ML-r²SCAN with HSE06 band edges gives a Mo3Ga contact on AlN (0001) (remark: this method failed a lab check) an electron injection barrier of 2.37 eV.